One useful number: Cu2 Fe1 Ga1 has an ML-estimated hardness of 3.37 GPa.